Estimates for ideal, clean interfaces

Calculations on Pm-3m SmRh(100) on Pna21 BeSiN2(100) with ML-r2SCAN+rVV10 (remark: this method failed a lab check: work of separation) yield a work of separation of 2.85 J m⁻².
Calculations on an I4/mcm TiSb2(112)/Cmc21 Zn2PN3(100) junction with ML-r2SCAN+rVV10 (remark: this method failed a lab check: work of separation) yield a work of separation of 1.43 J m⁻².
With ML-r2SCAN+rVV10, we obtain for B-terminated CuAl2-type Ta2B(001) covered by Ru(0001) (remark: this method has passed no lab check, and failed one on pairs that react) a work of separation of 5.47 J m⁻².
With ML-r2SCAN+rVV10, we obtain for a Pm-3m YPd3(110)/Pnnm OsSb2(010) junction (remark: this method failed a lab check: work of separation) a work of separation of 2.51 J m⁻².
With ML-r2SCAN+rVV10, we obtain for a Fd-3m LiZn(100)/P-3m1 PtS2(0001) junction (remark: this method failed a lab check: work of separation) a work of separation of 1.09 J m⁻².
Calculations on C40-type TaSi2(0001) covered by Sn(100) with ML-r2SCAN+rVV10 (remark: this method has passed no lab check, and failed one on pairs that react) yield a work of separation of 1.84 J m⁻².
With ML-r2SCAN+rVV10, we obtain for Pm-3m MgAu(110) on I4/mcm Co2B(211) a work of separation of 2.82 J m⁻².
Calculations on a Pm-3m MgPd(110)/Fm-3m Ir(110) junction with ML-r2SCAN+rVV10 yield a work of separation of 3.75 J m⁻².
With ML-r2SCAN+rVV10, we obtain for a Cmcm CrB(021)/R-3m Bi(01-12) junction a work of separation of 3.12 J m⁻².
With ML-r2SCAN+rVV10, we obtain for an Im-3m W(110)/P21/c Sr2B2O5(001) junction (remark: this method failed a lab check: work of separation) a work of separation of 1.21 J m⁻².
Calculations on an Imm2 Cu2SnTe3(101)/P-3m1 CaMg2As2(0001) junction with ML-r2SCAN+rVV10 (remark: this method failed a lab check: work of separation) yield a work of separation of 0.94 J m⁻².
With ML-r2SCAN+rVV10, we obtain for Pm-3m TaIr3(111) on Cmcm InBr(010) (remark: this method failed a lab check: work of separation) a work of separation of 1.34 J m⁻².
With ML-r2SCAN+rVV10, we obtain for I4/mmm Pt2Si(112) on I4/mmm Mn2Au(110) a work of separation of 2.9 J m⁻².
Calculations on Fm-3m YSe(100) on P63/mmc Zr(0001) with ML-r2SCAN+rVV10 yield a work of separation of 1.89 J m⁻².
Calculations on a P21/m TaSe3(001)/Fm-3m ThO2(111) junction with ML-r2SCAN+rVV10 (remark: this method failed a lab check: work of separation) yield a work of separation of 0.54 J m⁻².
Calculations on Pm-3m TiRu(100) on R-3 CrCl3(0001) with ML-r2SCAN+rVV10 (remark: this method failed a lab check: work of separation) yield a work of separation of 1.13 J m⁻².
With ML-r2SCAN+rVV10, we obtain for Fm-3m TaN(100) on Pm-3n W(100) a work of separation of 4.66 J m⁻².
Calculations on a F-43m BP(100)/Fm-3m BaTe(100) junction with ML-r2SCAN+rVV10 yield a work of separation of 0.98 J m⁻².
With ML-r2SCAN+rVV10, we obtain for a Fddd TiGe2(111)/R-3m NaTmS2(10-14) junction (remark: this method failed a lab check: work of separation) a work of separation of 0.58 J m⁻².
With ML-r2SCAN+rVV10, we obtain for a Pm-3m ZrRh3(100)/P42/m PdS(001) junction (remark: this method failed a lab check: work of separation) a work of separation of 3.25 J m⁻².
Calculations on Fdd2 PdF4(010) on P4/nmm CaHCl(001) with ML-r2SCAN+rVV10 yield a work of separation of 0.91 J m⁻².
Calculations on a P63/mmc PtSb(10-11)/Immm Nb3B4(001) junction with ML-r2SCAN+rVV10 yield a work of separation of 3.75 J m⁻².
With ML-r2SCAN+rVV10, we obtain for a P-6m2 WC(10-10)/R-3m B6P(10-11) junction (remark: this method failed a lab check: work of separation) a work of separation of 3.81 J m⁻².
With ML-r2SCAN+rVV10, we obtain for a R-3m Bi2GeTe4(0001)/R-3m RbLaSe2(0001) junction a work of separation of 0.24 J m⁻².
With ML-r2SCAN+rVV10, we obtain for a P6/mmm TaB2(10-11)/Pm-3m Sc3InN(100) junction a work of separation of 3.14 J m⁻².
With ML-r2SCAN+rVV10, we obtain for C2/c ZrMo2O8(001) on Fm-3m BaO(100) a work of separation of 0.59 J m⁻².
With ML-r2SCAN+rVV10, we obtain for P4/nmm ZrS(001) on P43212 ZnP2(001) (remark: this method failed a lab check: work of separation) a work of separation of 0.69 J m⁻².
With ML-r2SCAN+rVV10, we obtain for a F-43m ZnS(111)B/Fm-3m Mg2Ge(111) junction a work of separation of 1.29 J m⁻².
Calculations on a P-6m2 WC(10-10)/P-3m1 BaMg2Sb2(0001) junction with ML-r2SCAN+rVV10 (remark: this method failed a lab check: work of separation) yield a work of separation of 1.37 J m⁻².
Calculations on a Fm-3m ThN(111)/R-3c TeO3(0001) junction with ML-r2SCAN+rVV10 (remark: this method failed a lab check: work of separation) yield a work of separation of 10.24 J m⁻².
Calculations on a P-3m1 Sb2Te(0001)/Pnma Cr3C(010) junction with ML-r2SCAN+rVV10 yield a work of separation of 2.94 J m⁻².
Calculations on a Fm-3m LaMg3(100)/R-3m HgIn(11-20) junction with ML-r2SCAN+rVV10 yield a work of separation of 1.92 J m⁻².